Neural-network predictions for materials that may not exist (not calculations).

## RbErS2 (R-3m), at 300 K
ML-r2SCAN+rVV10 results
lattice thermal conductivity in 100 nm grains: 3.40 W/(m K)

## Zn2OsO4 (Imma), at 300 K
ML-r2SCAN results
lattice thermal conductivity in 100 nm grains: 5.9 W/(m K)

## K3Pt2MnO9 (No. 186), at 300 K
ML-r2SCAN+U results
lattice thermal conductivity in 100 nm grains: 2.93 W/(m K)

## FeP4 (C2221), at 300 K
ML-r2SCAN results
lattice thermal conductivity in 100 nm grains: 18.3 W/(m K)

## SrB2Ge2O8 (No. 147), at 300 K
ML-r2SCAN results
lattice thermal conductivity in 100 nm grains: 3.32 W/(m K)

## ZnInGaSe2Te2 (No. 5), at 300 K
ML-r2SCAN results
lattice thermal conductivity in 100 nm grains: 2.67 W/(m K)

## Y2ScRhS6 (No. 14), at 300 K
ML-r2SCAN results
lattice thermal conductivity in 100 nm grains: 1.93 W/(m K)

## NdNbO4 (C2/c), at 300 K
ML-r2SCAN results
lattice thermal conductivity in 100 nm grains: 2.92 W/(m K)

## Dy3CrS6 (No. 10), at 300 K
ML-r2SCAN results
lattice thermal conductivity in 100 nm grains: 2.06 W/(m K)

## LaB2O4Br (No. 2), at 300 K
ML-r2SCAN results
lattice thermal conductivity in 100 nm grains: 3.53 W/(m K)

## BaZrSnO5 (No. 2), at 300 K
ML-r2SCAN results
lattice thermal conductivity in 100 nm grains: 2.49 W/(m K)

## BiOBr (No. 129), at 300 K
ML-r2SCAN+rVV10 results
lattice thermal conductivity in 100 nm grains: 2.77 W/(m K)